Estimates from a network trained on simulations for known or invented materials:

We ran ML-DD-RSH-CAM with spin-orbit coupling on SrZn2Sb2 (P-3m1) and found that its estimated energy gap is 0.29 eV.
When Ba3SbO (Cmcm) is calculated with ML-DFT-HSE06, the estimated energy gap is 0.00 eV.
We ran ML-G0W0 with spin-orbit coupling on rhombohedral SrZr(TlO3)2 (R-3) and found that its estimated energy gap is 3.10 eV.
When monoclinic Ba2In2Cu3AgSe8 (Cm) is calculated with ML-DFT-HSE06, the estimated energy gap is 0.03 eV.
When Mg8Cd7HgSe8S8 (Cm) is calculated with ML-HSEsol, the estimated energy gap is 2.35 eV.
We ran ML-DFT-HSE06 on LaAlCl6 (R-3m) and found that its estimated energy gap is 5.23 eV.
We ran ML-DFT-HSE06 on SrInNaSbP (Cmc21) and found that its estimated energy gap is 1.08 eV.
We ran ML-DFT-HSE06 on CaB2Te4 (Cccm) and found that its estimated energy gap is 0.97 eV.
When tetragonal TbCuAsO (P4/nmm) is calculated with ML-DFT-HSE06 (remark: 4f levels left out), the estimated energy gap is 0.00 eV.
We ran ML-DFT-HSE06 on cubic Ba2Zn4Mn2As2Te5 (P-43m) and found that its estimated energy gap is 1.28 eV.
When tetragonal La5Pu4SbSe10 (I4/mmm) is calculated with ML-DFT-HSE06, the estimated energy gap is 0.00 eV.
When triclinic SmLuTa2(VO4)4(SO4)2 (P1) is calculated with ML-DFT-HSE06 (remark: 4f levels left out), the estimated energy gap is 3.76 eV.
When triclinic Zr2(CN2)N2 (P-1) is calculated with ML-DFT-HSE06, the estimated energy gap is 2.76 eV.
When monoclinic Ca2Al12Sn4Ge3Te10 (C2/c) is calculated with ML-DFT-HSE06, the estimated energy gap is 1.09 eV.
When rhombohedral Na2Sm2SeS3 (R-3m) is calculated with ML-DD-r²SCANH (remark: 4f levels left out), the estimated energy gap is 3.47 eV.
When trigonal MgN2O6 (P-31m) is calculated with ML-DFT-HSE06, the estimated energy gap is 4.71 eV.
We ran ML-DFT-HSE06 on monoclinic RbBrCl (C2/c) and found that its estimated energy gap is 3.43 eV.
When tetragonal AgGa3Sb2Te2 (P-4m2) is calculated with ML-DFT-HSE06, the estimated energy gap is 0.61 eV.
We ran ML-DFT-HSE06 on cubic Cs2SnBr6 (cesium hexabromostannate) (Fm-3m) and found that its estimated energy gap is 2.42 eV.
When monoclinic LiGaGe2Mn5Sb2 (P2_1/m) is calculated with ML-DFT-HSE06, the estimated energy gap is 0.00 eV.
We ran ML-DD-r²SCANH with spin-orbit coupling on HBaTiTaO6 (P1) and found that its estimated energy gap is 4.80 eV.
When Y5Si5Ag2Ge5Pt3 (Amm2) is calculated with ML-DFT-HSE06, the estimated energy gap is 0.00 eV.
When NaCaYCl6 (P-31c) is calculated with ML-DFT-HSE06, the estimated energy gap is 6.53 eV.
When orthorhombic Cu2Sn2Po2SeS (I2_12_12_1) is calculated with ML-DFT-HSE06, the estimated energy gap is 0.09 eV.